CuGa3In8Hf12 (Amm2) by ML-DFT (r2SCAN) → resistivity times mean free path 23.6 ×10⁻¹⁶ Ω m²
Ga3FeZr3Si2 (P-62m) by ML-DFT (r2SCAN) → largest spin moment within a sphere 1.49 μB
Bi2TiHf3As2 (P3m1) by ML-DFT (r2SCAN) → Poisson ratio 0.266
Cu2Zn4Ca4Te9As2 (P63/mmc) by ML-DFT (r2SCAN) → hole mass (along c) 2.64 m_e